Estimated by a model fitted to DFT

According to surrogate r2SCAN+rVV10, ZrW2(110) deposited on Nb4AlC3(0001) has a work of separation of 4.65 J m-2.
According to surrogate r2SCAN+rVV10, Sr3P2O8(0001) deposited on sodium sulfide (111) has a work of separation of 0.63 J m-2.
At the surrogate r2SCAN+rVV10 level, CuAl(10-1) deposited on silver copper sulfide (001) (remark: this method failed a lab check: work of separation) shows a work of separation of 2.04 J m-2.
At the surrogate r2SCAN+rVV10 level, calcium(100) deposited on calcium fluoride (111) (remark: this method failed a lab check: work of separation) shows a work of separation of 0.57 J m-2.
According to surrogate r2SCAN+rVV10, the niobium pentoxide (111) (B-type pentoxide type)/nickel(111) interface (remark: this method failed a lab check: a work of adhesion's change between two substrates) has a work of separation of 1.26 J m-2.
According to surrogate r2SCAN+rVV10, hafnium triselenide (10-1) deposited on indium(I) iodide (010) has a work of separation of 0.36 J m-2.
At the surrogate r2SCAN+rVV10 level, tetragonal zirconia(101) deposited on rhodium(III) sulfide (100) shows a work of separation of 0.74 J m-2.
At the surrogate r2SCAN+rVV10 level, cobalt monosilicide (110) deposited on Hf3Si2(110) shows a work of separation of 4.2 J m-2.
According to surrogate r2SCAN+rVV10, chromium monoboride (010) deposited on aluminum(110) has a work of separation of 4.07 J m-2.
According to surrogate r2SCAN+rVV10, HoMg(100) deposited on rhenium(10-11) has a work of separation of 3.72 J m-2.
According to surrogate r2SCAN+rVV10, yttrium sesquicarbide (100) deposited on zinc telluride (100) (remark: this method failed a lab check: work of separation) has a work of separation of 1.59 J m-2.
At the surrogate r2SCAN+rVV10 level, platinum(110) deposited on c-BN(110) (remark: this method failed a lab check: work of separation) shows a work of separation of 1.98 J m-2.